Within ML-r2SCAN+rVV10 with HSE06 band edges, the BaWO4(001) [I4_1/a]/Cu2HgSiSe4(110) [Pmn2_1] heterojunction is found to have a valence offset (film less substrate) of -3.02 eV.

Within ML-r2SCAN+rVV10 with HSE06 band edges, the LaFeO3(100) [Pnma]/Rb2Te(111) [Fm-3m] heterojunction is found to have a valence offset (film less substrate) of -1.58 eV.

the NaCl(100) [Fm-3m]/ZnCl2(010) [Pna2_1] heterojunction was studied in ML-r2SCAN+rVV10 with HSE06 band edges, where its valence offset (film less substrate) equals -0.25 eV.

the InGaSb2(001) [P-4m2] [zincblende (100)]/HfZrO4(001) [P-1] [baddeleyite (001)] heterojunction was studied in ML-r2SCAN+rVV10 with HSE06 band edges, where its valence offset (film less substrate) equals 4.29 eV.

the GaN(111)A [F-43m]/AuI(001) [P4_2/ncm] heterojunction was studied in ML-r2SCAN+rVV10 with HSE06 band edges, where its valence offset (film less substrate) equals -1.88 eV.

Within ML-r2SCAN+rVV10 with HSE06 band edges, R3m BaTiO3(11-20) on Fdd2 Ag2O3(010) is found to have a valence offset (film less substrate) of -0.13 eV.

Within ML-r2SCAN+rVV10 with HSE06 band edges, the Bi2O2Te(101) [I4/mmm]/AgAlTe2(101) [I-42d] heterojunction is found to have a valence offset (film less substrate) of -0.01 eV.

Within ML-r2SCAN+rVV10 with HSE06 band edges, the ZnSnP2(110) [I-42d]/Ho2O3(110) [Ia-3] heterojunction (remark: 4f levels left out) is found to have a valence offset (film less substrate) of 2.53 eV.

the Sr4P2O(101) [I4/mmm]/CuCrO2(1-102) [R-3m] heterojunction was studied in ML-r2SCAN+rVV10 with HSE06 band edges, where its valence offset (film less substrate) equals 1.24 eV.

the MgTe2(110) [Pa-3]/Bi2Al4O9(100) [Pbam] heterojunction, lattice match 2 was studied in ML-r2SCAN+rVV10 with HSE06 band edges, where its valence offset (film less substrate) equals 1.94 eV.

the TmNiSb(110) [F-43m]/AuBr(001) [P4_2/ncm] heterojunction was studied in ML-r2SCAN+rVV10 with HSE06 band edges (remark: 4f levels left out), where its valence offset (film less substrate) equals 1.26 eV.

the CaHBr(001) [P4/nmm]/AlAs(110) [F-43m] heterojunction was studied in ML-r2SCAN+rVV10 with HSE06 band edges, where its valence offset (film less substrate) equals -1.70 eV.

Within ML-r2SCAN+rVV10 with HSE06 band edges, the Ca2SiO4(100) [Pnma]/GeO2(10-11) [P3_121] heterojunction is found to have a valence offset (film less substrate) of 1.50 eV.

Within ML-r2SCAN+rVV10 with HSE06 band edges, the BeO(10-10) [P6_3mc]/Y2SiO5(10-1) [C2/c] heterojunction is found to have a valence offset (film less substrate) of -0.10 eV.

Within ML-r2SCAN+rVV10 with HSE06 band edges, the InSe(0001) [R3m]/Ge2Sb2Te5(0001) [P-3m1] heterojunction is found to have a valence offset (film less substrate) of -0.92 eV.

Pnma BeAl2O4(010) on R-3 CrGeTe3(0001) was studied in ML-r2SCAN+rVV10 with HSE06 band edges, where its valence offset (film less substrate) equals -3.27 eV.